About these data: all values are estimated by a machine-learned model of the named method and are neither calculated nor measured. Some random noise has been added.

Question: For a Bi substitutional neighboring the N interstitial in α-germanium, what is the binding energy of the complex (> 0 is attractive) for neutral pair from neutral constituents in ML-DFT-HSE06? Answer: 0.5 eV.
Using ML-DFT-HSE06, we find that the binding energy for neutral pair from neutral constituents (positive if bound) for the complex formed by substitutional F on the O site and substitutional S on the O site (FO–SO) in baddeleyite (ZrO2) is -0.20 eV.
Evaluating the dopant segregation energy (best interface site relative to the semiconductor interior, negative if the interface is preferred) for an interstitial Nb atom at the junction of PdGe and Si(111) (remark: an idealized interface) with ML-DFT-r2SCAN gives -1.2 eV.
The ML-DFT-HSE06 prediction for the incremental interstitial binding energy of interstitial F attached to a vacant site bordered by four P in substitutional positions in diamond-cubic Ge (remark: all defects neutral) is 1.3 eV.
For the Li(110)/N-ended Ta2N(-12-11) interface with S at 2.0 atoms per nm² (remark: not checked against measurements), the ML-DFT-r2SCAN interfacial work of separation is 2.2 J m-2.
For the segregation energy for a single Zn atom replacing Ge at the interface between Be and Ge(110) (remark: an idealized interface), the ML-DFT-r2SCAN value is -1.0 eV.
In ML-DFT-r2SCAN, the work of separation associated with the W(110)/TaN-ended Ta2N(10-11) stack with Ti at 2.1 atoms per nm² between the layers (remark: not checked against measurements) is 3.64 J m-2.
The short answer is that the ML-DFT-r2SCAN interfacial work of separation for an interface holding 3.8e14 H atoms per square centimetre between Cr(110) and α-cristobalite-type SiO2(111) (remark: not checked against measurements) is 1.0 J m-2.
The ML-DFT-HSE06 functional places the binding energy (positive if they attract) (between neutral defects) for a nearest-neighbor C_{i}–Zr_{i} pair in alpha-quartz SiO2 at 3.9 eV.
When a vacancy of O next to interstitial Ag in MgO (Fm-3m) is treated with ML-DFT-HSE06, the pair binding energy (energy released on pairing) for neutral defects is 5.7 eV.
As for the Cr(110)/C-ended WC(0001) boundary decorated with 0.38 ML of F (remark: this method has passed no lab check, and failed one on pairs that react), the relaxed interfacial work of separation with ML-r2SCAN+rVV10 comes out at 3.93 J m-2.
If you need the pair binding strength (energy by which the neutral pair lies below its separate neutral constituents) for an adsorbed S atom and Sn at a site normally held by W in adjacent positions in the ML WSe2 lattice, ML-DFT-HSE06 gives 0.5 eV.
The ML-DFT-HSE06 result for the binding energy (positive if they attract) (between neutral defects) of the (Re_Ge + Pdᵢ) complex in diamond-cubic germanium (Fd3̄m) is 1.14 eV.
